Surrogate-model predictions

ferroelectric orthorhombic HfO₂, hafnium divacancy (VHf–VHf) by ML-estimated HSE06 -> binding energy (positive if they attract) (between neutral defects) 1.51 eV